Surrogate-model predictions

formula, symmetry, system, theory, result
α-quartz SiO₂, -, substitutional Li on the Si site neighboring an interstitial N atom, ML-DFT-HSE06, binding energy (positive if they attract) (Fermi level at the conduction band's bottom) -1.68 eV
anatase TiO₂, -, substitutional Na on the Ti site neighboring an interstitial vanadium atom, ML-DFT-HSE06, binding energy (positive if they attract) (Na_Ti(-3) + vanadium_i(+1) → Na_Ti–vanadium_i(-2)) 0.69 eV
wurtzite ZnO, P63mc, In on Zn's site next to Mn on Zn's site, surrogate DFT-HSE06, binding energy (positive if they attract) (In_Zn(+1) + Mn_Zn(+1) → In_Zn–Mn_Zn(+2)) -0.38 eV
monoclinic HfO₂, P2₁/c, substitutional F on the O site neighboring an interstitial K atom, surrogate DFT-HSE06, binding energy (positive if they attract) (between neutral defects) 0.77 eV
monoclinic ZrO₂, P2₁/c, substitutional As on the Zr site neighboring substitutional Ti on the Zr site, ML-predicted DFT-HSE06, binding energy (positive if they attract) (As_Zr(+1) + Ti_Zr(0) → As_Zr–Ti_Zr(+1)) 0.29 eV
diamond cubic Si, Fd-3m, "Cl on Si's site next to interstitial vanadium (V, which isn't a vacancy)", estimated DFT-HSE06, binding energy (positive if they attract) (Cl_Si(0) + vanadium_i(0) → Cl_Si–vanadium_i(0)) 2.01 eV
beta-Ga₂O₃, -, substitutional Nb on the Ga site neighboring substitutional Ni on the Ga site, surrogate DFT-HSE06, binding energy (positive if they attract) (Nb_Ga(+2) + Ni_Ga(0) → Nb_Ga–Ni_Ga(+2)) 0.09 eV
cubic CeO₂, -, substitutional P on the Ce site neighboring an interstitial N atom, estimated DFT-HSE06, binding energy (positive if they attract) (P_Ce(+1) + N_i(-1) → P_Ce–N_i(0)) 1.49 eV
2H-MoS₂, -, substitutional Cl on the S site neighboring substitutional Sc on the Mo site, ML-DFT-HSE06, binding energy (positive if they attract) (Cl_S(+1) + Sc_Mo(-1) → Cl_S–Sc_Mo(0)) 1.02 eV
bixbyite In₂O₃, Ia3̄, substitutional N on the O site neighboring substitutional Se on the O site, ML-predicted DFT-HSE06, binding energy (positive if they attract) (N_O(+2) + Se_O(+2) → N_O–Se_O(+4)) 0.33 eV
wurtzite GaN, P63mc, vacancy of N next to interstitial Cu, ML-DFT-HSE06, binding energy (positive if they attract) (v_N(+1) + Cu_i(+2) → v_N–Cu_i(+3)) 0.02 eV
beta-Si₃N₄, -, substitutional Br on the N site neighboring an interstitial K atom, ML-DFT-HSE06, binding energy (positive if they attract) (Br_N(-2) + K_i(-1) → Br_N–K_i(-3)) 0.18 eV
MgO, Fm-3m, As on Mg's site next to B on Mg's site, estimated DFT-HSE06, binding energy (positive if they attract) (As_Mg(+1) + B_Mg(+1) → As_Mg–B_Mg(+2)) 1.01 eV
2H-AlN, -, substitutional As on the Al site neighboring substitutional Si on the N site, estimated DFT-HSE06, binding energy (positive if they attract) (As_Al(0) + Si_N(-1) → As_Al–Si_N(-1)) 1.54 eV
zincblende AlAs, -, substitutional Cu on the Al site neighboring substitutional Hf on the Al site, ML-predicted DFT-HSE06, binding energy (positive if they attract) (Cu_Al(-2) + Hf_Al(+1) → Cu_Al–Hf_Al(-1)) 0.78 eV
rutile GeO₂, -, substitutional Si on the Ge site neighboring an interstitial Fe atom, ML-DFT-HSE06, binding energy (positive if they attract) (between neutral defects) 0.14 eV
ordered Hf₀.₅Zr₀.₅O₂, Pc, "substitutional Ti on the Zr site neighboring substitutional Zn on the Zr site, an ordered alloy", ML-DFT-HSE06, binding energy (positive if they attract) (Ti_Zr(+2) + Zn_Zr(+1) → Ti_Zr–Zn_Zr(+3)) 0.24 eV
hexagonal La2O3, P-3m1, Si on La's site next to interstitial Co, ML-predicted DFT-HSE06, binding energy (positive if they attract) (Si_La(+1) + Co_i(+1) → Si_La–Co_i(+2)) 0.61 eV
zincblende BN, -, substitutional Hf on the B site neighboring substitutional Si on the B site, ML-estimated DFT-HSE06, binding energy (positive if they attract) (Hf_B(+1) + Si_B(+1) → Hf_B–Si_B(+2)) -0.7 eV
antiferrodistortive SrTiO₃, -, substitutional La on the Ti site neighboring substitutional Y on the Sr site, estimated DFT-HSE06, binding energy (positive if they attract) (Fermi level at the host's own trapped hole's level) 0.04 eV
diamond-cubic Ge, Fd3̄m, substitutional Pt dopant neighboring an interstitial O atom, ML-DFT-HSE06, binding energy (positive if they attract) (Pt_Ge(-1) + O_i(0) → Pt_Ge–O_i(-1)) 0.48 eV
zinc-blende CdTe, F-43m, In on Cd's site next to Li on Cd's site, estimated DFT-HSE06, binding energy (positive if they attract) (Fermi level at the valence band's top) 0.32 eV
cubic Y2O3, Ia-3, Be on Y's site next to interstitial H, estimated DFT-HSE06, binding energy (positive if they attract) (Be_Y(+1) + H_i(+1) → Be_Y–H_i(+2)) 0.75 eV
α-Al₂O₃, -, substitutional I on the O site neighboring substitutional Zr on the Al site, ML-estimated DFT-HSE06, binding energy (positive if they attract) (I_O(+1) + Zr_Al(-1) → I_O–Zr_Al(0)) 1.57 eV